To the reader: each result here is what a machine-learned model estimates the named functional would give, not a calculation or measurement. Some random noise has been added.

Within ML-predicted HSE06, the pair dissociation energy (energy needed to split the neutral pair into isolated neutral defects) for the first-neighbour pair formed by the Bi_Si substitutional defect and C at a site normally held by N in Si3N4 comes to 4.8 eV.
This section concerns a vacancy on the N sublattice adjacent to interstitial Pt in GaN, whose binding energy (separated minus paired, all defects neutral) in ML-predicted HSE06 is 5.1 eV.
The entry for a single Ni interstitial directly beside substitutional Ru on the W site in WSe2 (P63/mmc) records the ML-predicted HSE06 neutral-pair binding energy (positive when the pair is more stable than its separate neutral parts) as 0.91 eV.
The defect binding energy (pair and separate parts all uncharged, positive means bound) that ML-predicted HSE06 assigns to the nearest-neighbour pair of Te on the F sublattice and the N_i defect in fluorite CaF2 is 3.6 eV.
For the S-on-As substitution adjacent to an interstitial Cu atom in In0.5Ga0.5As, with In and Ga in alternate (001) planes (the real alloy is mostly random) (remark: all defects neutral), the ML-predicted HSE06 pairwise binding energy is -0.1 eV.
ML-predicted HSE06 predicts the defect binding energy (pair and separate parts all uncharged, positive means bound) for CeO2 (Fm-3m) with a single Pt atom replacing Ce sitting right next to the F_i defect to be about 0.9 eV.
Question: For Pd on the B sublattice paired with the Cl interstitial at nearest-neighbour distance in bulk hexagonal BN, what is the complex binding energy (sum of the two neutral formation energies minus that of the neutral pair) in ML-predicted HSE06? Answer: 1.8 eV.
At the ML-predicted HSE06 level, the defect-pair binding energy for the 1NN complex of substitutional F on the O site with an extra Zn atom between lattice sites in rutile TiO2 (remark: all defects neutral) is about -0.5 eV.
Checked the ML-predicted HSE06 pairwise binding energy for Se substituting for O directly beside an extra Pd atom between lattice sites in rutile TiO2 (remark: all defects neutral) and got 0.9 eV.
The ML-predicted HSE06 functional places the binding energy (drop in energy from two distant neutral defects to one neutral pair) for Br substituting for N and an interstitial Ta atom side by side in GaN at -0.9 eV.
The pair dissociation energy (energy needed to split the neutral pair into isolated neutral defects) that ML-predicted HSE06 assigns to a complex of one Zr atom in place of a host Al atom and Sc at an interstitial site at nearest-neighbour separation in AlN is about 0.0 eV.
Property: association energy (energy released on pairing, with all species neutral); system: an extra Mn atom between lattice sites as a nearest neighbour of one Sn atom in place of a host Ce atom in fluorite CeO2; ML-predicted HSE06 value: about 2.2 eV.
In ML-predicted HSE06, the neutral-state binding energy associated with a single Bi atom replacing As and interstitial Ti side by side in AlAs is about 0.7 eV.
Q: What is the ML-predicted HSE06 pair binding energy (energy of the isolated neutral defects minus that of the neutral pair) for the nearest-neighbour pair of Ga substituting for Mo and one Pd atom in place of a host Mo atom in monolayer MoS2? A: about 1.8 eV.
